A (100)-oriented surface of barium calcium mercury antimonide BaCaHgSb2 [Cmc21] (from the bulk band edges) was studied in ML-r²SCAN+rVV10, where its ionization potential equals 3.66 eV.
Within ML-DFT-r2SCAN, the (001) surface of Ba3Sr3O10 [I-4m2] (from the bulk band edges) is found to have an ionization potential of 3.79 eV.
the CsSO3Cl (100) surface [P21/c] (from the bulk band edges) was studied in ML-DFT-HSE06, where its ionization potential equals 7.92 eV.
Within ML-DFT-HSE06, the InSiO3 (10-12) surface [P-31m] (from the bulk band edges) is found to have an ionization potential of 7.79 eV.
Within ML-DFT-HSE06, a (110)-oriented surface of gadolinium molybdenum oxide GdMoO4 [C2/c] (from the bulk band edges) is found to have an ionization potential of 3.83 eV.
The (110) surface of CaLaCrO4 [I4mm] (from the bulk band edges) was studied in ML-r²SCAN+U, where its ionization potential equals 4.96 eV.
Within ML-DFT-r2SCAN, the (120) surface of BaSrAs2O7 [Ama2] (from the bulk band edges) is found to have an ionization potential of 7.15 eV.
A (110)-oriented surface of cesium aluminum iron oxide Cs2Al2Fe2O7 [Imm2] (from the bulk band edges) was studied in ML-DFT-r2SCAN, where its ionization potential equals 5.16 eV.
Within ML-DFT-r2SCAN, the (110) surface of ScAuO [F-43m] (from the bulk band edges) is found to have an ionization potential of 3.98 eV.
A (001)-oriented surface of calcium cadmium arsenide Ca2Cd2As3 [C2/m] (from the bulk band edges) was studied in ML-DFT-r2SCAN, where its ionization potential equals 3.58 eV.
The (110) surface of CaPb3Se4 [Cmmm] (from the bulk band edges) was studied in ML-DFT-HSE06, where its ionization potential equals 4.22 eV.
Within ML-DFT-HSE06, a (11-21)-oriented surface of sodium lanthanum cobalt selenide Na9La3CoSe10 [P3m1] (from the bulk band edges) is found to have an ionization potential of 5.01 eV.
Within ML-DFT-HSE06, the C2H6N4NaO4P (110) surface [C2/c] (from the bulk band edges) is found to have an ionization potential of 7.51 eV.
The (010) surface of SnTiO4 [Cmmm] (from the bulk band edges) was studied in ML-DFT-HSE06, where its ionization potential equals 8.41 eV.
the LaSbSiO6 (0001) surface [P6322] (from the bulk band edges) was studied in ML-DFT-r2SCAN, where its ionization potential equals 4.36 eV.
Within ML-DFT-HSE06, the (013) surface of Cu2CdO4 [Fddd] (from the bulk band edges) is found to have an ionization potential of 7.45 eV.
Within ML-r²SCAN+rVV10, the BeNiGe6Te8 (102) surface [I-42m] (from the bulk band edges) is found to have an ionization potential of 4.76 eV.
Within ML-r²SCAN+rVV10, a (0001)-oriented surface of lead bismuth telluride PbBi2Te4 [R-3m] (from the bulk band edges) is found to have an ionization potential of 5.23 eV.
Within ML-DFT-HSE06, the C18H16MgN14O2 (01-1) surface [P-1] (from the bulk band edges) is found to have an ionization potential of 6.68 eV.
Within ML-DFT-HSE06, the (10-13) surface of Cd2MnTe3 [P3m1] (from the bulk band edges) is found to have an ionization potential of 5.94 eV.
Within ML-DFT-HSE06, a (110)-oriented surface of tantalum iron antimonide TaFeSb [F-43m] (from the bulk band edges) is found to have an ionization potential of 4.59 eV.
A (101)-oriented surface of sodium molybdenum fluoride Na3MoF6 [Cc] (from the bulk band edges) was studied in ML-DFT-HSE06, where its ionization potential equals 5.15 eV.
Within ML-r²SCAN+rVV10, the Mn2Pb(SeO4)2 (01-18) surface [R-3m] (from the bulk band edges) is found to have an ionization potential of 6.36 eV.
The (100) surface of CaBr2·H2O [Pnma] (from the bulk band edges) was studied in ML-DFT-HSE06, where its ionization potential equals 7.57 eV.